Estimates, from a fitted model

# ML-estimated band gap [eV]; ML-estimated thermal conductivity [W m⁻¹ K⁻¹]; ML-estimated static relative permittivity
AsBeTe₃: 0.9 1.24 24.0
Cu₁.₆Eu₁.₂₅Sn₀.₉₈O₀.₁₂Se₃.₈₈: 1.5 0.98 13.5
TmNaTe2: 2.3 1.78 13.4
Cr3CuBrO5: 2.0 5.2 9.5
C9.5Al0.5H4O4S4: 2.2 2.90 4.37
Lu₀.₅₃Dy₀.₄₇PO₄: 8.2 6.6 8.4
TlO: 1.4 1.95 22.5
Ag₈SiTe₄.₅O₁.₅: 0.8 0.257 15.2
CsBiS₁.₄Se₀.₆: 1.1 0.463 29.1
Sn₀.₀₄Hg₀.₉₆Br₂ (tin mercury bromide): 3.2 0.479 12.5
Al₀.₆₁Ga₀.₃₉N (aluminum gallium nitride): 4.8 33.4 9.3
Si0.96Sn0.04: 1.0 36.1 12.0
Ga₀.₉₈In₀.₀₂Se (gallium indium selenide): 2.1 11.5 9.7
Ba₃Ag₂(SnSe₄)₂: 1.6 0.497 16.0
LaAgP2S6: 2.8 1.06 11.4
Ga₀.₉₇In₀.₀₃As₀.₂₈Sb₀.₇₂: 0.66 7.8 15.3
Ga₀.₉₅In₀.₀₅As (gallium indium arsenide): 1.3 17.0 13.1
Cs₃As₂I₉: 2.0 0.317 14.1
Ga₂TiSnSe₆ (gallium titanium tin selenide): 1.2 0.82 25.9
CsPb1.6Hg0.4Cl5: 3.7 0.307 22.5
SrHgPbS₄ (strontium mercury lead sulfide) [Ama2, No. 40]: 2.1 0.60 18.8
ZnSi₂Ag₂S₆: 3.1 0.64 8.7
Al₂NiS₄ (aluminum nickel sulfide): 1.5 4.49 9.5
RbBaPO₄: 7.1 1.54 10.1